Values estimated by a neural network for real and hypothetical materials:

Co₄ZnGe₆ (cobalt zinc germanide) (I-42m), (301) surface plane by ML-RPBE → adsorption energy of H by RPBE -0.26 eV
Nb₅InC₂ (niobium indium carbide) (Immm), (011) surface plane by ML-r2SCAN → surface energy 2.15 J/m²
amorphous silicon-antimony-selenium (39 at.% Si, 27 at.% Sb and 34 at.% Se) by ML-r²SCAN+D3 (remark: a learned potential made the glass) → formation energy -0.10 eV/atom
MgZnCr₂P₄O₁₄ (Pm) by ML-r²SCAN+U → mean electron effective mass 3.5 electron masses
amorphous In58Sn22Fe20 oxide by ML-r²SCAN+rVV10 (remark: a learned potential made the glass) → formation energy -1.83 eV/atom
NaAg₂RhF₆ (sodium silver rhodium fluoride) (R-3) by ML-r2SCAN → mean electron effective mass 0.76 electron masses
Fm-3m GeTe(100) on Fm-3m ZrO2(111) by ML-r²SCAN+rVV10 (remark: this method failed a lab check) → work of separation 0.45 J/m²
a-La-W-O (cation ratio La:W = 75:25) by ML-r²SCAN+rVV10 (remark: a learned potential made the glass) → Young's modulus 69 GPa
Mo₅Si₃ on top of β-Ga₂O₃(-201) by ML-r²SCAN with HSE06 band edges (remark: this method failed a lab check) → electron barrier 0.07 eV
a-Ti₃₈.₅O₃₀.₈N₃₀.₈ by ML-r²SCAN+rVV10 (remark: a learned potential made the glass) → density 4.23 g/cm³
HgTaO₃ (mercury tantalum oxide) (P4₁2₁2) by ML-G0W0 with spin-orbit coupling → predicted band gap 3.95 eV
La₄Al₅In₄Ga₄ intermetallic (P1), v_{In}× defect, In-rich by ML-r2SCAN → formation energy 0.66 eV